Estimates from a network trained on simulations for possibly hypothetical materials:

| formula | symmetry | system | method | result |
|---|---|---|---|---|
| RbPrZnSe₃ | Cmcm | - | ML-DFT (r2SCAN) | mean lattice thermal conductivity with one isotope of each element at 300 K by the Boltzmann equation in r2SCAN 1.03 W/(m K) |
| Cd₃TeS₂ | Cc | - | ML-DFT (r2SCAN) | mean lattice thermal conductivity with one isotope of each element at 300 K by the Boltzmann equation in r2SCAN 4.3 W/(m K) |
| ZnInGaTeS3 | P1 | at 300 K | ML-r2SCAN+rVV10 | isotopically pure lattice thermal conductivity 7.0 W/(m K) |
| AgLiGeSe3 | Cc | at 300 K | ML-DFT (r2SCAN) | isotopically pure lattice thermal conductivity 0.77 W/(m K) |
| PbCdO₂ | Pbca | temperature: 300 | ML-DFT (r2SCAN) | mean lattice thermal conductivity with one isotope of each element at 300 K by the Boltzmann equation in r2SCAN 1.45 W/(m K) |
| barium yttrium oxide | Pnma | at 300 K | ML-DFT (r2SCAN) | isotopically pure lattice thermal conductivity 5.6 W/(m K) |
| RhYScSbO7 | Imma | at 300 K | ML-DFT (r2SCAN) | isotopically pure lattice thermal conductivity 6.5 W/(m K) |
| CdGaSb₄ | P2₁2₁2₁ | - | ML-r2SCAN+rVV10 | mean lattice thermal conductivity with one isotope of each element at 300 K by the Boltzmann equation in r2SCAN 2.27 W/(m K) |
| Ca₂(O₂)Cl₃ | C2/m | temperature: 300 | ML-DFT (r2SCAN) | mean lattice thermal conductivity with one isotope of each element at 300 K by the Boltzmann equation in r2SCAN 2.00 W/(m K) |
| CdNiF₆ | R3̄ | at 300 K | ML-r2SCAN+U | isotopically pure lattice thermal conductivity 2.83 W/(m K) |
| RbDy₂AuSe₄ | Cmcm | at 300 K | ML-r2SCAN+rVV10 | isotopically pure lattice thermal conductivity 1.27 W/(m K) |
| KLaO₂ | R3̄m | - | ML-r2SCAN+rVV10 | mean lattice thermal conductivity with one isotope of each element at 300 K by the Boltzmann equation in r2SCAN 5.2 W/(m K) |
| Ca₄N₂Se | Cmcm | at 300 K | ML-DFT (r2SCAN) | isotopically pure lattice thermal conductivity 3.4 W/(m K) |
| PrLu₃Se₆ | P2₁/m | at 300 K | ML-DFT (r2SCAN) | isotopically pure lattice thermal conductivity 2.39 W/(m K) |
| CsLiTe | P4/nmm | - | ML-r2SCAN+rVV10 | mean lattice thermal conductivity with one isotope of each element at 300 K by the Boltzmann equation in r2SCAN 1.68 W/(m K) |
| Al₂Ti₃Si₂O₁₃ | P312 | temperature: 300 | ML-DFT (r2SCAN) | mean lattice thermal conductivity with one isotope of each element at 300 K by the Boltzmann equation in r2SCAN 9.9 W/(m K) |
| Cd₄ZnS₅ | R3̄m | at 300 K | ML-r2SCAN+rVV10 | isotopically pure lattice thermal conductivity 1.73 W/(m K) |
| SrFeS6 | P-421m | at 300 K | ML-r2SCAN+rVV10 | isotopically pure lattice thermal conductivity 1.02 W/(m K) |
| CdAl₄S₇ | Pmn2₁ | at 300 K | ML-r2SCAN+rVV10 | isotopically pure lattice thermal conductivity 2.74 W/(m K) |
| MgAlH₅ | C222₁ | - | ML-r2SCAN+rVV10 | mean lattice thermal conductivity with one isotope of each element at 300 K by the Boltzmann equation in r2SCAN 18.7 W/(m K) |
| Na₃In₃Ge₉Se₂₀ | P1 | - | ML-r2SCAN+rVV10 | mean lattice thermal conductivity with one isotope of each element at 300 K by the Boltzmann equation in r2SCAN 0.52 W/(m K) |
| NaGa₃HgP₄ | P3m1 | temperature: 300 | ML-r2SCAN+rVV10 | mean lattice thermal conductivity with one isotope of each element at 300 K by the Boltzmann equation in r2SCAN 5.1 W/(m K) |
| Si₃O₃(PO₄)₂ | P3̄c1 | at 300 K | ML-DFT (r2SCAN) | isotopically pure lattice thermal conductivity 8.4 W/(m K) |
| Ag₂CdSnTe₄ | Pc | - | ML-DFT (r2SCAN) | mean lattice thermal conductivity with one isotope of each element at 300 K by the Boltzmann equation in r2SCAN 0.90 W/(m K) |